Approximate values from a learned model for materials that may not exist (not calculations).

When BaZnV2 (space group P4/nmm) is calculated with ML-r2SCAN+rVV10, the bulk modulus under hydrostatic loading is 33 GPa.

We ran ML-r2SCAN on ZnIn6Rh2O14 (space group P-31m) and found that its bulk modulus under hydrostatic loading is 174 GPa.

When TaCdMn (space group Imma) is calculated with ML-r2SCAN, the bulk modulus under hydrostatic loading is 116 GPa.

When Hf3Ni20Co6 (space group Fm-3m) is calculated with ML-r2SCAN, the bulk modulus under hydrostatic loading is 211 GPa.